formula	space group	method	remark	result
YSc2Pd5Pt	P4/mmm, no. 123	ML-DFT-r2SCAN	probably metallic, and in good metals electrons carry most of the heat	minimum lattice thermal conductivity 0.763 W/(m K)
Ge3MoS8F48	C2/m	ML-r2SCAN+rVV10	-	magnetisation 0.035 T
CrScO3	P1, no. 1	ML-r2SCAN+U	-	vibrational free energy (1000 K) -164 meV/atom
CrMoO6	R-3, no. 148	ML-r2SCAN shifted to the HSE06 gap	-	refractive index at 589 nm (across c) 3.07